Estimated by a model fitted to DFT

We ran estimated r2SCAN+rVV10 on a film of PaAs(100) (Fm-3m) on NiSb(10-11) (P63/mmc) and found that its work of separation W_sep is 2.2 J m⁻².

We ran estimated r2SCAN+rVV10 on a film of W5Si3(110) (I4/mcm) on FeAl6(111) (Cmcm) and found that its work of separation W_sep is 3.4 J m⁻².